Approximate values from a learned model for known or invented materials (not calculations):

ML-r²SCAN+rVV10 run on N8H12S2 (space group Cmce) finished: me* = 1.11 m₀
ML-HSE06 hybrid DFT run on Mg2RuH4 (space group Cmcm) finished: predicted Eg = 1.96 eV
an ML model of the study of adsorption in HSE06+D4 (starting from r²SCAN's structures) run on Sc2Ge2O7 (space group P-1), (0 1 0) surface finished: ΔE_ads(H2O) at the HSE06-D4 level = -1.10 eV
ML-r2SCAN meta-GGA run on amorphous ZrO2/MgSc interface (remark: a learned potential made the glass) finished: unrelaxed W_sep = 3.40 J/m2